Surrogate-model predictions

- cubic Fe(111)/cubic CoSi(111): surrogate r2SCAN+rVV10 separation work 3.7 J/m2
- Ce(111) on a CaMoO4(112) substrate: surrogate r2SCAN+rVV10 (remark: this method failed a lab check: a work of adhesion's change between two substrates) ideal work of separation (W_sep) 2.1 J/m2
- hexagonal Re(0001)/CsCl-type PrHg(111): surrogate r2SCAN+rVV10 separation work 2.9 J/m2
- TaN(10-10) (P-62m)/cubic LaPb3(110): surrogate r2SCAN+rVV10 separation work 2.5 J/m2
- orthorhombic Y4C5(100)/Heusler Co2FeSi(110): surrogate r2SCAN+rVV10 separation work 2 J/m2
- CsCl-type HoHg(110)/tetragonal YSi2(001): surrogate r2SCAN+rVV10 separation work 2.1 J/m2
- tetragonal PdHg(101)/hexagonal TiSe(10-10): surrogate r2SCAN+rVV10 separation work 1.1 J/m2
- Pbcn V2C(010) on Pm-3m ThRh3(111): surrogate r2SCAN+rVV10 separation work 4.3 J/m2
- hexagonal TaB2(10-11)/hexagonal Pm(0001): surrogate r2SCAN+rVV10 separation work 3 J/m2
- rock-salt HgPo(100)/hexagonal ScB2(10-11): surrogate r2SCAN+rVV10 separation work 1.8 J/m2
- orthorhombic Co2Si(101)/ZrSi2-type HfGe2(021): surrogate r2SCAN+rVV10 separation work 3.3 J/m2
- hexagonal NbSe2(0001)/tetragonal NbP(101): surrogate r2SCAN+rVV10 separation work 1.1 J/m2